Estimated by a model fitted to DFT

surrogate HSE06 predicts that Ta substituting for Si immediately neighbouring C substituting for Si in β-Si3N4 has a binding energy of the 0 complex of 1.39 eV.